At the ML-r2SCAN meta-GGA level, Nb3Sn on ZnTe(001) shows an energy per unit interface area of 0.86 J/m².
At the ML-r²SCAN+rVV10 level, the Co(100) [Fm3̄m]/BaSnO₃(100) [Pm3̄m] interface (remark: this method failed a lab check) shows an interfacial work of separation of 2.19 J/m².
At the ML-r²SCAN with hybrid band edges level, a-SrHfO₃ in contact with 1L-WS₂ (remark: a learned potential made the glass; this method failed a lab check) shows a conduction band offset (CBO, the insulator minus the semiconductor) of 3.23 eV.
At the ML-r²SCAN+rVV10 with HSE06 band edges level, Bi₂O₂Se(103) [I4/mmm] covered by Bi(0001) [R3̄m] (remark: this method failed a lab check) shows an n-type Schottky barrier of -0.34 eV.
At the ML-r2SCAN meta-GGA level, a (102̄)-oriented CrBiAgTeO₆ surface [P2₁] shows an ionization potential of 4.93 eV.
According to ML-HSE06 hybrid DFT, AlMnNaO₃ [Pbca] has a predicted band gap of 3.15 eV.
According to ML-r²SCAN+rVV10, the WB₂(0001) [P6₃/mmc]/PbF₂(110) [Fm3̄m] interface (remark: this method failed a lab check) has an interfacial work of separation of 1.64 J/m².
According to ML-r2SCAN meta-GGA, Y3Ni2C4I [Amm2] has a predicted band gap of 0.00 eV.
At the ML-r2SCAN meta-GGA level, Mn2Ru4Ge [P-3m1] shows a ΔE_f of -0.11 eV atom⁻¹.
At the ML model of a dielectric-dependent hybrid+SOC level, the BaₓCa₁₋ₓGeO₃ (x = 0.5)/Ca₀.₅Pb₀.₅Sn₀.₅Ti₀.₅O₃ heterojunction, (001) orientation, at the in-plane lattice constant of KNbO₃ (remark: this method failed a lab check) shows a ΔE_c (second layer relative to the first layer) of 2.46 eV.
According to ML-r²SCAN+rVV10, Ba4AsI5 [P3m1] has a shear modulus of elasticity of 8.0 GPa.
At the ML-HSE06 hybrid DFT level, Xe [P6₃/mmc] shows a predicted band gap of 7.11 eV.